Approximate values from a learned model for possibly hypothetical materials (not first-principles results)

[ML-r2SCAN meta-GGA] MgPd₅Ag in P4/mmm: interband ε_2 averaged over 800–2500 nm = 33.1
[ML-r2SCAN meta-GGA] SrCd2Cu4Y in R-3m: interband ε_2 averaged over 800–2500 nm = 28.2
[ML-r2SCAN meta-GGA] VNbMn₄ in F4̄3m: interband ε_2 averaged over 800–2500 nm = 50.0
[ML-r2SCAN meta-GGA] Ba₈La₃Th₆Fe₃N₁₇ in Cm: interband ε_2 averaged over 800–2500 nm = 5.2
[ML-r2SCAN+rVV10] Ta₂VSb₂Te₆Se₄ in P2/m: interband ε_2 averaged over 800–2500 nm = 12.7
[ML-r2SCAN meta-GGA] Zr₁₂InGa₃P₂ in P4̄: interband ε_2 averaged over 800–2500 nm = 38.5
[ML-r2SCAN meta-GGA] La₂NiCu₃ in Pmm2: interband ε_2 averaged over 800–2500 nm = 39.3
[ML-r2SCAN meta-GGA] Pd2Pt4Bi in C2/m: interband ε_2 averaged over 800–2500 nm = 68.7
[ML-r2SCAN meta-GGA] Pd₃Ca₄ in I4/mmm: interband ε_2 averaged over 800–2500 nm = 33.5
[ML-r2SCAN meta-GGA] Zr₆HfRh₅ in Immm: interband ε_2 averaged over 800–2500 nm = 52.8
[ML-r2SCAN meta-GGA] YGe₅Sn₆ in C2/m: interband ε_2 averaged over 800–2500 nm = 49.3
[ML-r2SCAN meta-GGA] Cr₄Ga₂O in I4/mmm: interband ε_2 averaged over 800–2500 nm = 27.8
[ML-r2SCAN meta-GGA] BaMg₂Au₃ in Cmcm: interband ε_2 averaged over 800–2500 nm = 41.5
[ML-r2SCAN meta-GGA] In2Ir3FeP4 in P-4m2: interband ε_2 averaged over 800–2500 nm = 31.2
[ML-r2SCAN meta-GGA] Pd₃Pt₂Cu₄ in C2/m: interband ε_2 averaged over 800–2500 nm = 52.0
[ML-r2SCAN meta-GGA] Nb₂V₃Ru in P6₃/mmc: interband ε_2 averaged over 800–2500 nm = 49.1
[ML-r2SCAN meta-GGA] NiPt₂Bi₃ in P6₃/mmc: interband ε_2 averaged over 800–2500 nm = 51.7
[ML-r2SCAN meta-GGA] Sc5Co4Rh in P4/mmm: interband ε_2 averaged over 800–2500 nm = 29.3
[ML-r2SCAN meta-GGA] La₃Ni₂Cu₂Ge₄ in Immm: interband ε_2 averaged over 800–2500 nm = 26.9
[ML-r2SCAN meta-GGA] Mg₆Al₇ in R3̄m: interband ε_2 averaged over 800–2500 nm = 87.2
[ML-r2SCAN meta-GGA] La2CoSnN in P4/mmm: interband ε_2 averaged over 800–2500 nm = 27.9
[ML-r2SCAN meta-GGA] MgSc11 in Cm: interband ε_2 averaged over 800–2500 nm = 37.7
[ML-r2SCAN meta-GGA] ScRh3P2 in C2/m: interband ε_2 averaged over 800–2500 nm = 31.5
[ML-r2SCAN meta-GGA] LaPdPt₂In₄ in R3̄m: interband ε_2 averaged over 800–2500 nm = 33.7